According to ML-r2SCAN+rVV10 with HSE06 band edges, zircon-type CaCrO$_{4}$ (110)/trigonal CaSb$_{2}$O$_{6}$ (11$\bar{2}$0) has a valence band lineup (film measured from the substrate) of -0.1 eV.
According to ML-r2SCAN+rVV10 with HSE06 band edges, cubic PbTe (110)/monoclinic Pb$_{2}$O$_{3}$ (100) has a valence band lineup (film measured from the substrate) of 1.6 eV.
At the ML-r2SCAN+rVV10 with HSE06 band edges level, orthorhombic Rb$_{2}$S$_{3}$ (110)/trigonal La$_{2}$O$_{2}$Se (0001) shows a valence band lineup (film measured from the substrate) of 0.0 eV.
At the ML-r2SCAN+rVV10 with HSE06 band edges level, orthorhombic AlGaN$_{2}$ (110) [wurtzite (10-10)]/cubic RbCaF$_{3}$ (110) shows a valence band lineup (film measured from the substrate) of 3.9 eV.
At the ML-r2SCAN+rVV10 with HSE06 band edges level, tetragonal HgCdTe$_{2}$ (001) [zincblende (100)]/cubic BaSnO$_{3}$ (100) shows a valence band lineup (film measured from the substrate) of 2.1 eV.
According to ML-r2SCAN+rVV10 with HSE06 band edges, trigonal MgCl$_{2}$ (0001)/orthorhombic La$_{3}$TaO$_{7}$ (100) has a valence band lineup (film measured from the substrate) of -4.7 eV.
At the ML-r2SCAN+rVV10 with HSE06 band edges level, monoclinic ZnWO$_{4}$ (110)/AgBS$_{2}$ (110) (I$\bar{4}$2d) shows a valence band lineup (film measured from the substrate) of -2.6 eV.
At the ML-r2SCAN+rVV10 with HSE06 band edges level, I4/mmm Li2CN2(101) on Pa-3 SrN2O6(100) shows a valence band lineup (film measured from the substrate) of 3.5 eV.